Rough figures, taken from calculations and perturbed at random.

Modelling interstitial chlorine at the interface of germanium grown on (001)-oriented Si₀.₂₅Ge₀.₇₅ (1.59 × 10¹⁴ atoms per square centimeter) (remark: another sort of site lies lower; the alloy is an ordered stand-in) with approximate DFT (r2SCAN), one finds that the E(solute in Ge) − E(solute in Si₀.₂₅Ge₀.₇₅) is about 0.16 eV.
The dopant energy in bulk In₀.₅Ga₀.₅As relative to bulk InP obtained with approximate DFT (r2SCAN) for As- or P-site Bi at the In₀.₅Ga₀.₅As-on-InP(001) interface (1.43 × 10¹⁴ atoms per square centimeter) is -0.1 eV.
Checked the approximate hybrid DFT (HSE06) transfer energy from bulk Si to bulk Si₀.₅Ge₀.₅ for interstitial O at the Si₀.₅Ge₀.₅/Si(110) interface (1.19 × 10¹⁴ atoms per square centimeter) (remark: the alloy is an ordered stand-in) and got about -0.31 eV.
Approximate hybrid DFT (HSE06) | B substituting for Al, Ga or In at the In₀.₅Al₀.₅P/In₀.₅Ga₀.₅P(001) interface (1.55 × 10¹⁴ atoms per square centimeter) | dopant energy in bulk In₀.₅Al₀.₅P relative to bulk In₀.₅Ga₀.₅P | about 0.18 eV
With exchange and correlation described by approximate hybrid DFT (HSE06), the transfer energy from bulk Si to bulk Si₀.₇₅Ge₀.₂₅ for C replacing Ge or Si at the interface between Si₀.₇₅Ge₀.₂₅ and the Si(001) substrate (1.69 × 10¹⁴ atoms per square centimeter) (remark: the alloy is an ordered stand-in) is about 0.21 eV.
In approximate hybrid DFT (HSE06), the dopant energy in bulk In₀.₅Ga₀.₅As relative to bulk InP associated with As- or P-site O at the In₀.₅Ga₀.₅As-on-InP(001) interface (1.43 × 10¹⁴ atoms per square centimeter) is about 0.2 eV.
Going by approximate hybrid DFT (HSE06), the E(solute in Si) − E(solute in Si₀.₇₅Ge₀.₂₅) for Tl in place of Ge or Si at the interface of Si on Si0.75Ge0.25(001) (1.66×10¹⁴ per cm²) (remark: the alloy is an ordered stand-in) should be 0.1 eV.
The value we adopt for the approximate DFT (r2SCAN) dopant energy in bulk In₀.₅Al₀.₅P relative to bulk In₀.₅Ga₀.₅P of Cd substituting for Al, Ga or In at the In₀.₅Al₀.₅P/In₀.₅Ga₀.₅P(001) interface (1.55 × 10¹⁴ atoms per square centimeter) is 0.15 eV.
When Be in place of Ga or In at the interface of In0.25Ga0.75As on GaAs(001) (1.56×10¹⁴ per cm²) is treated with approximate DFT (r2SCAN), the dopant energy in bulk In₀.₂₅Ga₀.₇₅As relative to bulk GaAs is about -0.10 eV.
Modelling interstitial O at the GaAs/Ge(110) interface (1.46 × 10¹⁴ atoms per square centimeter) with approximate hybrid DFT (HSE06), one finds that the transfer energy from bulk Ge to bulk GaAs is 0.5 eV.
Based on approximate DFT (r2SCAN), the dopant energy in bulk Al₀.₂₅Ga₀.₇₅N relative to bulk GaN for Zn in place of Al or Ga at the interface of Al0.25Ga0.75N on GaN(0001) (2.85×10¹⁴ per cm²) is estimated at about 0.23 eV.
Property: dopant energy in bulk In₀.₂₅Ga₀.₇₅As relative to bulk GaAs; system: Sc in place of Ga or In at the interface of In0.25Ga0.75As on GaAs(001) (1.56×10¹⁴ per cm²); approximate DFT (r2SCAN) value: about -0.19 eV.
Density functional theory with approximate DFT (r2SCAN) puts the dopant energy in bulk AlN relative to bulk GaN for Se substituting for N at the AlN/GaN(0001) heterointerface (2.85 × 10¹⁴ atoms per square centimeter) at about 0.7 eV.
